Approximate values from a learned model for known or invented materials (not first-principles results).

compound; symmetry; method; remark; highest-frequency Γ mode without LO–TO splitting [cm-1]
Y2O2Te; I4/mmm; ML-HSE; without LO-TO splitting; 518
CaSn2O4; Imma; ML-r²SCAN; without LO-TO splitting; 618
CaZn2F6; P-31m; ML-r2SCAN+U; without LO-TO splitting; 458
K2Mg(SeO3)2; R-3m; ML-r²SCAN; without LO-TO splitting; 830
K5NbO5; Pbcm; ML-r²SCAN; without LO-TO splitting; 768
Si3Ni15B4P2; I4/mcm; ML-r²SCAN; without LO-TO splitting; 641
Ba2ScSbO6; Fm-3m; ML-r²SCAN; without LO-TO splitting; 743
La6Ti4Ni5P9; Pmn21; ML-r²SCAN; without LO-TO splitting; 374
TiSnF6; C2/c; ML-r2SCANh; without LO-TO splitting; 652
ordered BeSn0.5Si0.5P2; I-4; ML-r2SCANh; without LO-TO splitting; 600
Zn4Ti3Ge3O16; P1; ML-r²SCAN; without LO-TO splitting; 818
Ba3HfS5; I4/mcm; ML-r2SCAN+rVV10; without LO-TO splitting; 427
YPO4; I41/amd; ML-HSE; without LO-TO splitting; 1077
KRbTl2Se4; P1; ML-r2SCAN+rVV10; without LO-TO splitting; 215
MnPSe3; P-1; ML-r2SCAN+rVV10; without LO-TO splitting; 486
ordered Hg0.5Cd0.5S; P3m1; ML-r2SCAN+rVV10; without LO-TO splitting; 285